Estimated by a model fitted to DFT

{"compound": "Im-3m Cr(100) on I4/mcm Zr2Ni(101)", "method": "ML-estimated r²SCAN+rVV10", "work of separation (WoS) [J m-2]": 2.98}
{"compound": "Ba4Ta2O9(0001)/FeAs2(001) stack", "method": "ML-estimated r²SCAN+rVV10", "work of separation (WoS) [J m-2]": 0.54}
{"compound": "Cu(100)/LaCu2(10-10) stack", "method": "ML-estimated r²SCAN+rVV10", "work of separation (WoS) [J m-2]": 2.93}
{"compound": "P63/mmc Ti3Al(10-10) on Fm-3m InTe(110)", "method": "ML-estimated r²SCAN+rVV10", "work of separation (WoS) [J m-2]": 2.3}
{"compound": "TaB(010)/CdZnTe2(100) [zincblende (110)] stack", "method": "ML-estimated r²SCAN+rVV10", "remark": "this method failed a lab check: work of separation", "work of separation (WoS) [J m-2]": 2.28}
{"compound": "NiAl(110)/LaOF(100) stack", "method": "ML-estimated r²SCAN+rVV10", "remark": "this method failed a lab check: work of separation", "work of separation (WoS) [J m-2]": 1.41}
{"compound": "ZrC(100)/BaSnF6(01-12) stack", "method": "ML-estimated r²SCAN+rVV10", "remark": "this method failed a lab check: work of separation", "work of separation (WoS) [J m-2]": 0.93}
{"compound": "ScRh3(100)/V3Sn(100) stack", "method": "ML-estimated r²SCAN+rVV10", "work of separation (WoS) [J m-2]": 5.26}
{"compound": "Ta3B2(100)/Ni3S2(10-11) stack", "method": "ML-estimated r²SCAN+rVV10", "work of separation (WoS) [J m-2]": 3.42}
{"compound": "RuO2(100)/rhombohedral Ga2O3(10-11) stack", "method": "ML-estimated r²SCAN+rVV10", "remark": "this method failed a lab check: work of separation", "work of separation (WoS) [J m-2]": 1.76}
{"compound": "Ti9Se2(010)/hexagonal Co(10-11) stack", "method": "ML-estimated r²SCAN+rVV10", "work of separation (WoS) [J m-2]": 3.29}
{"compound": "SrGa4(112)/NaBr(100) stack", "method": "ML-estimated r²SCAN+rVV10", "remark": "this method failed a lab check: work of separation", "work of separation (WoS) [J m-2]": 0.32}